Estimated by a model fitted to DFT

monoclinic HfO2, Cu_i interstitial paired with interstitial nitrogen; surrogate HSE06; binding energy (positive if they attract) (Cu_i(+2) + N_i(+1) → Cu_i–N_i(+3)): -0.03 eV